Task: estimate the ML-r2SCAN+rVV10 with HSE06 band edges result for Im-3m Ta(100) on C2/c LiTa3O8(010) (remark: this method failed a lab check).
Answer: electron barrier 0.48 eV